Rough figures, taken from calculations and perturbed at random

compound	space group	system	method	remark	result
β-gallium oxide	C2/m	Ti–Hf defect pair (TiGa–HfGa)	approximate HSE06	-	binding energy (isolated defects minus complex) for E_F at midgap -0.36 eV
diamond cubic silicon	Fd-3m	N–Bi defect pair (N_i–Bi_Si)	approximate HSE06	-	binding energy (isolated defects minus complex) for Bi_Si[+] + N_i[-] -> (Bi_Si–N_i)[0] 1.1 eV
baddeleyite-type hafnium oxide	-	N–Ca defect pair (NO–CaHf)	approximate HSE06	-	binding energy (isolated defects minus complex) for Ca_Hf[2-] + N_O[-] -> (Ca_Hf–N_O)[3-] -0.75 eV
α-quartz SiO2	P3221	B on Si's site next to Ge on Si's site	approximate HSE06	-	binding energy (isolated defects minus complex) for B_Si[-] + Ge_Si[0] -> (B_Si–Ge_Si)[-] 0.07 eV
sapphire (alumina)	-	Zr–Ga defect pair (ZrAl–GaAl)	approximate HSE06	-	binding energy (isolated defects minus complex) for Ga_Al[0] + Zr_Al[-] -> (Ga_Al–Zr_Al)[-] 1.32 eV
α-gallium nitride	-	vacancy–Li defect pair (VN–LiGa)	approximate HSE06	-	binding energy (isolated defects minus complex) for neutral pair from neutral constituents 4.74 eV
monoclinic ZrO2	P21/c	C on O's site next to Si on Zr's site	approximate HSE06	the host may rearrange around C_O–Si_Zr(+6); C_O–Si_Zr(+6) may not be converged; C_O(+6) may not be converged	binding energy (isolated defects minus complex) for C_O[6+] + Si_Zr[0] -> (C_O–Si_Zr)[6+] 2.25 eV
4H-SiC	P63mc	Mg on Si's site next to N on C's site	approximate HSE06	-	binding energy (isolated defects minus complex) for Mg_Si[-] + N_C[+] -> (Mg_Si–N_C)[0] 1.3 eV
ZB gallium arsenide	-	Ga–Be defect pair (GaAs–BeGa)	approximate HSE06	-	binding energy (isolated defects minus complex) for E_F at midgap 0.58 eV
tetragonal germanium dioxide	-	vacancy–Si defect pair (VGe–SiGe)	approximate HSE06	Si_Ge–v_Ge can rearrange into a lower defect; v_Ge can rearrange into a lower defect	binding energy (isolated defects minus complex) for E_F at midgap -0.04 eV
periclase (magnesium oxide)	-	N–N defect pair (NO–NO)	approximate HSE06	-	binding energy (isolated defects minus complex) for neutral pair from neutral constituents 0.77 eV
zinc-blende Si0.5Ge0.5	-	Sb–C defect pair (SbSi–CSi), chemically ordered alloy	approximate HSE06	C_Si–Sb_Si(+1) can rearrange into a lower defect; C_Si(0) can rearrange into a lower defect	binding energy (isolated defects minus complex) for C_Si[0] + Sb_Si[+] -> (C_Si–Sb_Si)[+] 0.18 eV